Estimates from a network trained on simulations for known or invented materials:

rhombohedral NaO₆Sr₃Ta [R3̄c] by ML-r²SCAN shifted to the HSE06 gap -> ideal solar cell efficiency η (thickness L = 0.5 μm, direct absorption) 0 %